* Ca<sub>2</sub>ScPt<sub>4</sub>Al<sub>3</sub> [I4/mmm]: ML-r²SCAN volume 19.3 Å³ per atom
* Pb<sub>3</sub>CdZn<sub>2</sub>O<sub>6</sub>(OH)<sub>6</sub> [P-1]: ML-r²SCAN+rVV10 magnetic moment 0.000 μB per atom
* cubic RbK₃PO₃N [P2₁3]: ML-r²SCAN shifted to the HSE06 gap refractive index at 589 nm 1.66
* Ag<sub>2</sub>MgW<sub>2</sub>O<sub>8</sub> [P-1]: ML-r²SCAN distance to the next conduction band 0.22 eV
* AgErS2 [R-3m], (0001) surface: ML-r²SCAN+rVV10 tensile surface stress averaged over directions -0.46 N/m
* FrNpS<sub>3</sub> [Pm-3m]: ML-r²SCAN+rVV10 states at Fermi level 0.404 per eV per atom
* Ir<sub>2</sub>NbGa [I4/mmm]: ML-r²SCAN states at the Fermi level 0.222 per eV per atom
* Gd<sub>2</sub>WO<sub>6</sub> [P2<sub>1</sub>2<sub>1</sub>2<sub>1</sub>]: ML-r²SCAN electron density of states mass 9.5 m_e